Surrogate-model predictions

ML-predicted HSE06 run on 4H-SiC, N_C–Fe_i center finished: binding energy Eb (> 0 is attractive) for N_C^{•} + Fe_i^{×} + e⁻ ⇌ (N_C-Fe_i)^{×} = 0.32 eV
ML-HSE06 run on polar orthorhombic HfO2 (Pca2_1), B_Hf–Sc_Hf center finished: binding energy Eb (> 0 is attractive) for Fermi level at the host's own trapped hole's level = 0.68 eV